ML estimates for real and hypothetical materials (not first-principles results).

formula & symmetry & theory & hole mass [m_e] \\
\hline
ordered Cs₀.₂₅Rb₀.₂₅K₀.₅Cl & Cmme & ML-r2SCAN & 3.9 \\
K₃Ac₂BiSe₆ & R3̄m & ML-r2SCAN+rVV10 & 2.30 \\